Output of a DFT surrogate for real and hypothetical materials.

rhombohedral TlGdS2(10-11) slab (R-3m, No. 166) / ML-DFT (r2SCAN) / E_surf 0.47 J/m2
YMnC2 (Cmcm), (010) surface / ML-DFT (r2SCAN) / E_surf 1.67 J/m2
monoclinic Tl2InTaS5(0 0 1) slab (P21/m, No. 11) / ML-r²SCAN+rVV10 / E_surf 0.27 J/m2
Ni5Rh6Si (P4/mmm), (113) surface / ML-DFT (r2SCAN) / E_surf 2.10 J/m2